Surrogate-model predictions (not calculations)

Calculations on ML MoS$_2$ covered by a-BO$_{1.09}$N$_{0.27}$ with ML-r2SCAN with hybrid band edges (remark: a learned potential made the glass; this method failed a lab check) yield a conduction-edge offset (insulator relative to the semiconductor) of 3.33 eV.
With ML-r2SCAN+rVV10, we obtain for Li2Mn2(SO4)3 (space group Imma) an estimated energy band gap of 3.13 eV.
With ML-r2SCAN+rVV10, we obtain for hexagonal AlN(11$\bar{2}$0) with a cubic Ir(111) overlayer (remark: this method failed a lab check) an ideal work of separation of 2.69 J m-2.
Calculations on a-Ga$_{0.1}$Ge$_{0.07}$As$_{0.2}$S$_{0.63}$ with ML-HSE06 (remark: a learned potential made the glass) yield an estimated bandgap energy with band tails omitted of 2.63 eV.
Calculations on a cubic Y$_2$O$_3$(110)/tetragonal Si$_3$Ge(110) [diamond structure (100)] junction with ML-r2SCAN+rVV10 with HSE06 band edges yield a band offset VBM(film) − VBM(substrate) of -4.02 eV.
With ML-r2SCAN with HSE06 band edges, we obtain for the RhGe/c-BN(001) metal-semiconductor junction (remark: this method failed a lab check) a Schottky barrier Φ$_n$ of 3.47 eV.
Calculations on hexagonal Li$_8$VSn$_3$Br$_{20}$ (space group P6$_3$mc) with ML-r2SCAN+U+rVV10 yield a formation energy of -1.28 eV/atom.
Calculations on the fcc Ni(111)/hexagonal InGaO$_3$(10$\bar{1}$0) interface with ML-r2SCAN+rVV10 with HSE06 band edges (remark: this method failed a lab check) yield a Schottky barrier Φ$_n$ of 0.52 eV.
Calculations on TiZnGe4 (space group P4/mmm) with ML-r2SCAN yield a formation energy of 0.00 eV/atom.
Calculations on the (113) surface of LaFeSi2 (space group P21/m) with ML-r2SCAN yield an E$_{vac}$ − E$_F$ of 3.68 eV.
With ML-HSE06, we obtain for cubic VPtAuAl (space group F$\bar{4}$3m) an estimated energy band gap of 0.00 eV.
With ML-HSE06, we obtain for the (001) monoclinic ZnHfO$_3$ surface (space group P2$_1$) (from the bulk band edges) an IP of 7.95 eV.
Calculations on cubic CaTl$_2$O$_4$ (space group Fd$\bar{3}$m) (at 300 K) with ML-r2SCAN yield an isotopically pure lattice thermal conductivity of 6.5 W/mK.
Calculations on the (120) surface of Ti3Si (space group P42/n) with ML-r2SCAN+rVV10 yield a surface energy σ of 2.35 J m-2.
Calculations on tetragonal YMgGe (space group I4/mmm) with ML-r2SCAN yield a resistivity ρ at 300 K of 32.7 μΩ·cm.
With ML-r2SCAN, we obtain for rhombohedral HfAs(VO$_4$)$_3$ (space group R3c) a static k value of 11.2.
Calculations on trigonal SrLaCu$_2$As$_2$ (space group P$\bar{3}$m1) with ML-r2SCAN yield a formation energy of -1.01 eV/atom.
Calculations on tetragonal BeCdGe$_2$As$_4$ (space group I$\bar{4}$) with ML-r2SCAN yield a static k value of 14.7.
With ML-r2SCAN+rVV10, we obtain for a-B$_{0.69}$N$_{0.31}$ (mass density 2.604 g cm⁻³) (remark: a learned potential made the glass) a modulus of elasticity in tension of 364 GPa.
Calculations on an iridium dopant on a scandium site (Ir$_{Sc}$) in triclinic Sc$_{11}$Ta$_3$O$_{24}$ (space group P1) with an ML model of the study of a defect (r2SCAN, against HSE06's band edges, with one trapped carrier's self-interaction removed) (remark: further charges may be stable) yield a defect formation energy at mid-gap under the most favorable growth conditions of 1.22 eV.
Calculations on Bi(0001)/ZnAl$_2$O$_4$(001) (spinel structure) with ML-r2SCAN+rVV10 with HSE06 band edges yield a Schottky barrier Φ$_n$ of 2.68 eV.
With ML-r2SCAN+rVV10 with HSE06 band edges, we obtain for a trigonal GeO$_2$(10$\bar{1}$1)/high-temperature BaSiO$_3$(001) junction a band offset VBM(film) − VBM(substrate) of -0.94 eV.
Calculations on orthorhombic GaAlFe$_2$O$_6$ (space group Pca2$_1$) (at 300 K) with ML-r2SCAN+U yield an isotopically pure lattice thermal conductivity of 6.5 W/mK.
Calculations on Cr migration by the interstitial mechanism in Cr (space group Im-3m) (path: the easiest) with ML-r2SCAN on a learned potential's paths yield a migration barrier of 0.33 eV.